Compound & Symmetry & System & Functional & Remark & Result \\
\hline
K₂Sb₄O₁₁ & C2/m & neutral O vacancy, O-rich & ML-r2SCAN meta-GGA & - & formation energy 2.9 eV \\
Ba2NpO3N & Immm & - & ML-r2SCAN meta-GGA & - & formation energy -2.7 eV/atom \\
Sr₂CoNiGe₂N & Cm & - & ML-r2SCAN meta-GGA & - & formation energy -0.6 eV/atom \\
a-Y₀.₃₂S₀.₆₈ & - & - & ML-r2SCAN with HSE06's shift & a learned potential made the glass; this method failed a lab check & predicted Tauc gap 2.9 eV \\
Ga₂S₃ & R3m & F at the S position & an ML model of the study of a defect (r2SCAN, against HSE06's band edges, with one trapped carrier's self-interaction removed) & further charges may be stable & defect's formation energy in mid-gap, under the growth that favours it 0.6 eV \\
Zr₂Ta₈SiC₂ & R3̄m & (112̄0) surface & ML-r2SCAN meta-GGA & - & work function 3.7 eV \\
Fe₂RhPt₃ & Cmmm & (310) surface & ML-r2SCAN meta-GGA & - & adsorption energy of C by r2SCAN 2.2 eV \\
BaAg₂GeS₄ & P3₁21 & at 300 K & ML-r2SCAN+rVV10 & - & isotopically pure lattice thermal conductivity 0.7 W/(m K) \\